Surrogate-model predictions

crystal	functional	remark	result
hexagonal NiAs(10-11)/FeB-type ZrGe(001) interface	surrogate r²SCAN+rVV10	-	work per unit area to separate the interface into two free surfaces 2.63 J m-2
P-3m1 Ta2C(10-10) on I41md NbP(001)	surrogate r²SCAN+rVV10	-	work per unit area to separate the interface into two free surfaces 5.18 J m-2
cubic CaTe(100)/tetragonal LaOCl(001) interface	surrogate r²SCAN+rVV10	-	work per unit area to separate the interface into two free surfaces 0.26 J m-2
Fd-3m MgCu2(111) on P41212 SiO2(101)	surrogate r²SCAN+rVV10	this method failed a lab check: work of separation	work per unit area to separate the interface into two free surfaces 2.85 J m-2
Y(0001) on top of LaPO$_{4}$(001) (monazite type)	surrogate r²SCAN+rVV10	this method failed a lab check: a work of adhesion's change between two substrates	reversible work per unit area to separate the interface into two free surfaces 1.42 J m-2
hexagonal TaB$_{2}$(10-12)/tetragonal HfH$_{2}$(101) interface	surrogate r²SCAN+rVV10	-	work per unit area to separate the interface into two free surfaces 3.02 J m-2
rhombohedral LaCuO$_{3}$(11-20)/hexagonal Mg(0001) interface	surrogate r²SCAN+rVV10	-	work per unit area to separate the interface into two free surfaces 5.57 J m-2
cubic CaS(100)/orthorhombic CaNb$_{2}$O$_{4}$(100) interface	surrogate r²SCAN+rVV10	-	work per unit area to separate the interface into two free surfaces 0.77 J m-2
C15 MgCu$_{2}$(111)/hexagonal NbN(10-12) interface	surrogate r²SCAN+rVV10	-	work per unit area to separate the interface into two free surfaces 3.25 J m-2
Pnma ZrPtGe(100) on I41/amd HfSiO4(101)	surrogate r²SCAN+rVV10	this method failed a lab check: work of separation	work per unit area to separate the interface into two free surfaces 2.25 J m-2
rhombohedral Sb$_{2}$TeSe$_{2}$(0001)/trigonal BaZnO$_{2}$(0001) interface	surrogate r²SCAN+rVV10	-	work per unit area to separate the interface into two free surfaces 0.26 J m-2
cubic Si(111)/cubic SrTe(100) interface	surrogate r²SCAN+rVV10	-	work per unit area to separate the interface into two free surfaces 0.87 J m-2
tetragonal W$_{2}$B(211)/hexagonal NbN(10-10) interface	surrogate r²SCAN+rVV10	-	work per unit area to separate the interface into two free surfaces 3.33 J m-2
Ga(010) on top of Li$_{2}$O(111) (antifluorite type)	surrogate r²SCAN+rVV10	this method failed a lab check: a work of adhesion's change between two substrates	reversible work per unit area to separate the interface into two free surfaces 0.52 J m-2
cubic HoTl(110)/tetragonal Cr$_{5}$B$_{3}$(101) interface	surrogate r²SCAN+rVV10	-	work per unit area to separate the interface into two free surfaces 3.56 J m-2
cubic YPd$_{3}$(110)/hexagonal Ru(0001) interface	surrogate r²SCAN+rVV10	-	work per unit area to separate the interface into two free surfaces 3.56 J m-2